Machine-learning estimates, not calculations

compound	space group	case	theory	remark	result
Si2N2O	Cmc21	F on N's site next to Sn on Si's site	ML-estimated HSE06 hybrid DFT	shallow levels aren't counted	transition level above valence band (0/-2) 4.92 eV
zinc-blende ZnS	F-43m	P-vacancy pair (P_S–V_Zn)	ML-predicted HSE06 hybrid DFT	shallow levels aren't counted	transition level above valence band (+2/+1) 0.53 eV
4H-carborundum	P63mc	F–vacancy pair moving on the C sublattice, 1- charge state	surrogate HSE06 hybrid DFT	-	migration barrier 3.53 eV
CuAu-I ordered In0.5Ga0.5As	P-4m2	Ta-Te pair (Ta_In–Te_As), atomically ordered alloy	ML-estimated HSE06 hybrid DFT	shallow levels aren't counted	transition level above valence band (+2/+1) 0.12 eV
bixbyite In2O3	Ia-3	Al on In's site next to Nb on In's site	ML-predicted HSE06 hybrid DFT	-	binding energy (positive if they attract) (Al_In(0) + Nb_In(+2) → Al_In–Nb_In(+2)) 0.11 eV
ordered Hf0.5Zr0.5O2	Pc	Be-Ti pair (Be_Zr–Ti_Hf), atomically ordered alloy	surrogate HSE06 hybrid DFT	shallow levels aren't counted	transition level above valence band (-2/-3) 4.12 eV
diamond cubic Si	Fd-3m	Au on Si's site next to interstitial Cl	estimated HSE06 hybrid DFT	shallow levels aren't counted	transition level above valence band (0/-1) 0.88 eV
m-hafnium(IV) oxide	-	As-Fe pair (As_O–Fe_i)	ML-predicted HSE06 hybrid DFT	-	binding energy (positive if they attract) (As_O(+1) + Fe_i(+1) → As_O–Fe_i(+2)) 1.22 eV
zinc-blende Si0.5Ge0.5	F-43m	Nb-vacancy pair (Nb_Ge–V_Si), atomically ordered alloy	ML-HSE06 hybrid DFT	shallow levels aren't counted	transition level above valence band (-1/-2) 0.79 eV
gallium monoarsenide	-	interstitial vanadium diffusion, 3+ charge state	surrogate HSE06 hybrid DFT	-	migration barrier 1.36 eV
c-boron nitride	-	P-Cl pair (P_B–Cl_i)	surrogate HSE06 hybrid DFT	-	binding energy (positive if they attract) (P_B(+2) + Cl_i(0) → P_B–Cl_i(+2)) 0.31 eV
m-zirconium(IV) oxide	-	Na-vacancy pair (Na_Zr–V_O)	ML-estimated HSE06 hybrid DFT	-	binding energy (positive if they attract) (Fermi level at the host's own trapped hole's level) 0.44 eV
2H-tungsten(IV) selenide	P63/mmc	Al-Ti pair (Al_W–Ti_W)	ML-estimated HSE06 hybrid DFT	-	binding energy (positive if they attract) (between neutral defects) 0.34 eV
magnesium monoxide	-	C-Ti pair (C_Mg–Ti_Mg)	ML-estimated HSE06 hybrid DFT	shallow levels aren't counted	transition level above valence band (-2/-3) 6.39 eV
α-tin(II) oxide	P4/nmm	C-N pair (C_Sn–N_O)	ML-HSE06 hybrid DFT	-	binding energy (positive if they attract) (C_Sn(0) + N_O(-1) → C_Sn–N_O(-1)) 0.47 eV
cubic diamond (carbon)	-	Sn-Be pair (Sn_C–Be_i)	surrogate HSE06 hybrid DFT	shallow levels aren't counted	transition level above valence band (+1/0) 3.21 eV
wurtzite AlN	P63mc	Sc on Al's site next to interstitial Al	surrogate HSE06 hybrid DFT	shallow levels aren't counted	transition level above valence band (0/-1) 4.93 eV
zinc monoxide	-	interstitial S diffusion, 2- charge state	ML-r2SCAN meta-GGA	-	migration barrier 0.95 eV
C-type yttrium sesquioxide	-	As-Zr pair (As_Y–Zr_Y)	ML-HSE06 hybrid DFT	-	binding energy (positive if they attract) (As_Y(+2) + Zr_Y(+1) → As_Y–Zr_Y(+3)) 0 eV
indium gallium zinc oxide	P2/m	O-Sn pair (O_Ga–Sn_Ga), atomically ordered alloy	estimated HSE06 hybrid DFT	shallow levels aren't counted	transition level above valence band (+3/+2) 0.02 eV
α-aluminum(III) oxide	-	Li-vacancy pair (Li_Al–V_O)	estimated HSE06 hybrid DFT	-	binding energy (positive if they attract) (Fermi level at mid-gap) 2.03 eV
2H-tungsten(IV) sulfide	P63/mmc	Ba-Ta pair (Ba_W–Ta_W)	estimated HSE06 hybrid DFT	-	binding energy (positive if they attract) (Ba_W(0) + Ta_W(-1) → Ba_W–Ta_W(-1)) 0.35 eV
cubic CeO2	-	Cl atom occupying an O lattice site next to a Fe atom occupying a Ce lattice site	surrogate HSE06 hybrid DFT	shallow levels aren't counted	transition level above valence band (+4/+2) 0.5 eV
alpha-quartz silicon(IV) oxide	P3221	B-Cu pair (B_Si–Cu_i)	surrogate HSE06 hybrid DFT	-	binding energy (positive if they attract) (B_Si(0) + Cu_i(+1) → B_Si–Cu_i(+1)) 2.52 eV